Compound	Functional	Remark	Result
a-(Y2O3)0.266(ZnO)0.316(SnO2)0.241(MgO)0.177	ML-r2SCAN+rVV10	a learned potential made the glass	Young's modulus 114 GPa
amorphous La34Ti24Zr22Mo20 oxide	ML-DFT (r2SCAN)	a learned potential made the glass	low-frequency dielectric constant 22.2
Pm-3m ScAl3(100) on Fd-3m C(111), fit 3	ML-r2SCAN+rVV10	this method failed a lab check	work of separation 5.50 J/m²
Y0.5La0.5ScO3/LaInO3 heterojunction grown on AgTa0.25Sb0.75O3(001)	an ML model of a dielectric-dependent hybrid with spin–orbit coupling	this method failed a lab check	valence band offset Ev(La0.5Y0.5ScO3) − Ev(LaInO3) -0.18 eV